Surrogate-model predictions

{"compound": "P-6m2 TaN(10-11) on P6/mmm CoSn(20-21)", "method": "ML-r2SCAN+rVV10", "work of separation [J m⁻²]": 3.41}
{"compound": "PbSb2O6 (11-20) (P-31m) on a NdGaO3 (110) (Pnma) substrate", "method": "ML-r2SCAN+rVV10", "work of separation [J m⁻²]": 2.03}
{"compound": "TlI (010) (Cmcm) on a Sm2O2S (0001) (P-3m1) substrate", "method": "ML-r2SCAN+rVV10", "work of separation [J m⁻²]": 0.37}
{"compound": "I4/m Nb5Te4(100) on Fddd Sc2Te3(001)", "method": "ML-r2SCAN+rVV10", "remark": "this method failed a lab check: work of separation", "work of separation [J m⁻²]": 0.26}
{"compound": "R-3m RbNdS2(10-14) on R-3m RbNdSe2(10-14)", "method": "ML-r2SCAN+rVV10", "work of separation [J m⁻²]": 0.95}
{"compound": "P-3m1 Ag2BaS2(0001) on Pnma BaCu2Se2(101)", "method": "ML-r2SCAN+rVV10", "work of separation [J m⁻²]": 0.74}
{"compound": "CuPN2 (100) (I-42d) on a NaNO3 (0001) (R-3c) substrate", "method": "ML-r2SCAN+rVV10", "work of separation [J m⁻²]": 0.51}
{"compound": "I41/amd Sn(110) on Pnma InSbS3(001)", "method": "ML-r2SCAN+rVV10", "remark": "this method failed a lab check: work of separation", "work of separation [J m⁻²]": 0.52}
{"compound": "RbSmS2 (10-14) (R-3m) on an AgAlTe2 (110) (I-42d) substrate", "method": "ML-r2SCAN+rVV10", "work of separation [J m⁻²]": 0.46}
{"compound": "Al (111) (Fm-3m) on a CaCrO4 (101) (I4_1/amd) substrate", "method": "ML-r2SCAN+rVV10", "remark": "this method failed a lab check: work of separation", "work of separation [J m⁻²]": 1.26}
{"compound": "CoSi (100) (P2_13) on a V (110) (Im-3m) substrate", "method": "ML-r2SCAN+rVV10", "work of separation [J m⁻²]": 4.9}
{"compound": "V6C5 (0001) (P3_112) on a ThRh3 (111) (Pm-3m) substrate", "method": "ML-r2SCAN+rVV10", "work of separation [J m⁻²]": 4.83}
{"compound": "TiRu (110) (Pm-3m) on a Nb2GaC (0001) (P6_3/mmc) substrate", "method": "ML-r2SCAN+rVV10", "work of separation [J m⁻²]": 5.16}
{"compound": "Im-3m V(100) on P21/m TaS3(10-2)", "method": "ML-r2SCAN+rVV10", "work of separation [J m⁻²]": 3.41}
{"compound": "K (110)/V-terminated V3Si (001) interface", "method": "ML-r2SCAN+rVV10", "remark": "this method has passed no lab check, and failed one on pairs that react", "work of separation [J m⁻²]": 0.91}
{"compound": "Pt (100) (Fm-3m) on an AgCl (100) (Fm-3m) substrate", "method": "ML-r2SCAN+rVV10", "remark": "this method failed a lab check: work of separation", "work of separation [J m⁻²]": 1.57}
{"compound": "V (110)/Ni2B (101) interface", "method": "ML-r2SCAN+rVV10", "remark": "this method has passed no lab check, and failed one on pairs that react", "work of separation [J m⁻²]": 5.28}
{"compound": "Pt3Ge (101) (I4/mcm) on a Pd (110) (Fm-3m) substrate", "method": "ML-r2SCAN+rVV10", "work of separation [J m⁻²]": 3.38}
{"compound": "Nb (100) (Im-3m) on a Pd (111) (Fm-3m) substrate", "method": "ML-r2SCAN+rVV10", "work of separation [J m⁻²]": 4.79}
{"compound": "Ti3SiC2 (0001) (P6_3/mmc) on a GaN (10-10) (P6_3mc) substrate", "method": "ML-r2SCAN+rVV10", "remark": "this method failed a lab check: work of separation", "work of separation [J m⁻²]": 4.02}
{"compound": "ZrSi2 (001) (Cmcm) on a Ba3SnO (110) (Pm-3m) substrate", "method": "ML-r2SCAN+rVV10", "work of separation [J m⁻²]": 1.21}
{"compound": "TiB (101) (Pnma) on a La (0001) (P6_3/mmc) substrate", "method": "ML-r2SCAN+rVV10", "work of separation [J m⁻²]": 2.86}
{"compound": "Pt3Sn (111)/Ti-terminated Ti2SnC (0001) interface", "method": "ML-r2SCAN+rVV10", "remark": "this method has passed no lab check, and failed one on pairs that react", "work of separation [J m⁻²]": 4.87}
{"compound": "Au (110) (Fm-3m) on a LaCu2 (10-11) (P6/mmm) substrate", "method": "ML-r2SCAN+rVV10", "work of separation [J m⁻²]": 2.94}
{"compound": "I4/m Ga2Te5(100) on I222 Ag2BaSnS4(010)", "method": "ML-r2SCAN+rVV10", "work of separation [J m⁻²]": 0.62}
{"compound": "MoP (10-10) (P-6m2) on a CuAlTe2 (110) (I-42d) substrate", "method": "ML-r2SCAN+rVV10", "remark": "this method failed a lab check: work of separation", "work of separation [J m⁻²]": 0.84}
{"compound": "ThN (100) (Fm-3m) on a CaSnO3 (010) (Pnma) substrate", "method": "ML-r2SCAN+rVV10", "remark": "this method failed a lab check: work of separation", "work of separation [J m⁻²]": 3.39}
{"compound": "Fe2B (001) (I4/mcm) on a K2PtCl6 (100) (Fm-3m) substrate", "method": "ML-r2SCAN+rVV10", "remark": "this method failed a lab check: work of separation", "work of separation [J m⁻²]": 0.44}
{"compound": "NbPd3 (112) (I4/mmm) on an InBO3 (10-11) (R-3c) substrate", "method": "ML-r2SCAN+rVV10", "remark": "this method failed a lab check: work of separation", "work of separation [J m⁻²]": 2.06}
{"compound": "Ir (111)/YB2 (10−11) interface", "method": "ML-r2SCAN+rVV10", "remark": "this method has passed no lab check, and failed one on pairs that react", "work of separation [J m⁻²]": 4.17}
{"compound": "HgCdTe2 (001) (P-4m2) [zincblende (100)] on an AuBr (001) (P4_2/ncm) substrate", "method": "ML-r2SCAN+rVV10", "work of separation [J m⁻²]": 0.19}
{"compound": "Ta2Ni (110) (I4/mcm) on a Cu (110) (Fm-3m) substrate", "method": "ML-r2SCAN+rVV10", "work of separation [J m⁻²]": 4.26}